Machine-learning estimates, not calculations

- tetragonal Bi₂O₂Te(112) on top of chalcopyrite CuBS₂(101): ML-estimated r2SCAN+rVV10 work per unit area to separate the interface into two free surfaces 0.84 J/m²
- perovskite LaRhO₃(001) on top of trigonal Si₃N₄(10-10): ML-estimated r2SCAN+rVV10 work per unit area to separate the interface into two free surfaces 4.36 J/m²
- orthorhombic Ca₂SiO₄(100) on top of cubic BeS(110): ML-estimated r2SCAN+rVV10 work per unit area to separate the interface into two free surfaces 1.64 J/m²
- cubic RhSi(110) on top of orthorhombic Rb₂PtS₂(001): ML-estimated r2SCAN+rVV10 (remark: this method failed a lab check: work of separation) work per unit area to separate the interface into two free surfaces 0.52 J/m²
- rhombohedral Sr₂NBr(10-14) on top of trigonal SrMg₂Sb₂(0001): ML-estimated r2SCAN+rVV10 work per unit area to separate the interface into two free surfaces 1.04 J/m²
- hexagonal Ta₅N₆(10-10) on top of scheelite CaWO₄(001): ML-estimated r2SCAN+rVV10 (remark: this method failed a lab check: work of separation) work per unit area to separate the interface into two free surfaces 2.06 J/m²
- cubic InSb(110) on top of tetragonal AgGaSe₂(101): ML-estimated r2SCAN+rVV10 work per unit area to separate the interface into two free surfaces 0.59 J/m²
- P-4m2 AlInP2(100) [zincblende (110)] on F-43m GaN(110): ML-estimated r2SCAN+rVV10 work per unit area to separate the interface into two free surfaces 1.85 J/m²
- hexagonal NiSb(10-10) on top of rhombohedral AgScO₂(01-12): ML-estimated r2SCAN+rVV10 (remark: this method failed a lab check: work of separation) work per unit area to separate the interface into two free surfaces 0.55 J/m²
- cubic HfN(100) on top of bcc Ra(100): ML-estimated r2SCAN+rVV10 work per unit area to separate the interface into two free surfaces 0.66 J/m²
- hexagonal Ru(0001) on top of tetragonal SnO₂(110): ML-estimated r2SCAN+rVV10 (remark: this method failed a lab check: work of separation) work per unit area to separate the interface into two free surfaces 1.95 J/m²
- tetragonal Bi₂O₂Te(103) on top of rhombohedral KLuS₂(10-14): ML-estimated r2SCAN+rVV10 work per unit area to separate the interface into two free surfaces 0.94 J/m²
- C15 MgCu₂(110) on top of half-Heusler LiZnN(110): ML-estimated r2SCAN+rVV10 (remark: this method failed a lab check: work of separation) work per unit area to separate the interface into two free surfaces 2.23 J/m²
- Im-3m W(110) on Pm-3m MgAg(111): ML-estimated r2SCAN+rVV10 work per unit area to separate the interface into two free surfaces 3.12 J/m²
- zircon-type NbBO₄(100) on top of trigonal HfS₂(0001): ML-estimated r2SCAN+rVV10 work per unit area to separate the interface into two free surfaces 0.27 J/m²
- Sc(0001)/ζ-Fe2N-structured Mo₂C(110) stack: ML-estimated r2SCAN+rVV10 (remark: this method has passed no lab check, and failed one on pairs that react) reversible work per unit area to separate the interface into two free surfaces 4.02 J/m²